Machine-learning estimates, not calculations

* P63/mmc Tc(10-10) on I4/mmm Ba4As2O(110): surrogate r2SCAN+rVV10 (remark: this method failed a lab check: work of separation) work of separation 1.5 J/m²